These calculated values have been blurred a little, so none is exact.

With approximate DFT-r2SCAN, the Em in the (2 0 1̄) plane (upper bound) for interstitial Pt (Ptᵢ) diffusion in θ-alumina (charge state +2) is about 2.8 eV.
What does approximate DFT-r2SCAN give for the Em in the (1 0 0) plane (upper bound) of vacancy-assisted diffusion of substitutional F on O sites in β-gallium oxide (charge state +3) (remark: The guest and the vacancy have formal charges of one sign, so they may repel, and be kept together only by the definition)? about 1.65 eV.
The approximate DFT-r2SCAN value of the upper limit of the migration energy for three-dimensional diffusion for Sc migration by the vacancy mechanism in BeO (P63mc, wurtzite, on Be's site, paired with a vacancy of Be, charge -1) is about 2.95 eV.
The value we adopt for the approximate DFT-r2SCAN Em in the (1 0 0) plane (upper bound) of Ge migration by the vacancy mechanism in Al2O3 (C2/m, θ-phase, on Al's site, paired with a vacancy of Al, charge -2) is about 3.46 eV.
The approximate DFT-r2SCAN functional places the upper limit of the migration energy for three-dimensional diffusion for interstitial Sn (Snᵢ) diffusion in rhombohedral yttrium oxyfluoride (charge state 0) (remark: The r2SCAN search in the smaller supercell gave a path whose top lies 0.5 eV above this path's highest saddle in that same cell; In r2SCAN another form that isn't compact lies up to 0.6 eV below the one that the barrier counts from; In r2SCAN the search met a form with two or more host atoms on other elements' sites, 2.4 eV under the path's top; The lowest form's or the saddle's largest moves, in the smaller cell and then in HSE06, add up to over 0.8 Å, so HSE06's value is less sure) at 1.8 eV.
The approximate DFT-r2SCAN result for the upper limit of the migration energy for three-dimensional diffusion of P migration by the interstitial mechanism in Ga2O3 (C2/m, β-phase, charge +3) is about 2.92 eV.
For reference, the approximate DFT-r2SCAN upper limit of the migration energy for three-dimensional diffusion for interstitial P (Pᵢ) diffusion in 4H-silicon carbide (charge state -1) is about 2.18 eV.
The approximate DFT-r2SCAN upper limit of the migration energy for three-dimensional diffusion for interstitial B (Bᵢ) diffusion in tetragonal zirconia (charge state +3) (remark: With this defect the whole of the smaller supercell can distort from the tetragonal structure, and fall in r2SCAN by 0.2 eV) is about 1.8 eV.
Density functional theory with approximate DFT-r2SCAN puts the upper limit of the migration energy for three-dimensional diffusion for Ge migration by the vacancy mechanism in Ga2O3 (C2/m, β-phase, on Ga's site, paired with a vacancy of Ga, charge -2) at about 3.7 eV.
The table lists the approximate DFT-r2SCAN upper limit of the migration energy for three-dimensional diffusion for interstitial Pd (Pdᵢ) diffusion in rhombohedral lithium tantalate (charge state 0) (remark: In r2SCAN a form with the displaced host atom further from the guest, or the host further rearranged, lies up to 0.4 eV below the lowest compact form) as 1.0 eV.
In this work, the upper limit of the migration energy for three-dimensional diffusion for interstitial P (Pᵢ) diffusion in orthorhombic disilicon dinitride oxide (charge state -1) at the approximate DFT-r2SCAN level is about 3.07 eV.
System: interstitial W (Wᵢ) diffusion in β-gallium oxide (charge state +6) (remark: r2SCAN's barrier changed by +0.30 eV from the smaller supercell to the larger, so it may not be converged in the cell's size; The r2SCAN search in 90 sites also met a path whose top is at only about 1.7 eV); functional: approximate DFT-r2SCAN; upper limit of the migration energy for three-dimensional diffusion: about 4.44 eV.
Approximate DFT-r2SCAN | vacancy-assisted diffusion of substitutional Ca on Y sites in rhombohedral yttrium oxyfluoride (charge state -4) (remark: The guest and the vacancy have formal charges of one sign, so they may repel, and be kept together only by the definition) | upper limit of the migration energy for three-dimensional diffusion | about 3.6 eV
